Machine-learning estimates, not calculations

According to estimated HSE06, a vacant hafnium site adjacent to an oxygen self-interstitial in HfO₂ (hafnium(IV) oxide) (space group Pca2₁) has a binding energy of the complex (positive = bound) for Vac_{Hf}[0] + Oᵢ[+2] ⇌ (Vac_{Hf}–Oᵢ)[+2] of 2.52 eV.